Machine-learning estimates, not calculations

At the estimated HSE level, the Be–S complex (BeHf–SO) in baddeleyite-type HfO2 (remark: shallow levels aren't counted) shows an E(0/2-) - E_VBM of 2.8 eV.